Machine-learning estimates, not calculations

Formula, Case, Theory, Remark, (-/2-) CTL above the VBM [eV]
baddeleyite-type hafnium oxide, Li on the Hf site adjacent to a vacancy on the O sublattice (Li_Hf–V_O), ML-predicted DFT-HSE06, shallow levels aren't counted, 4.77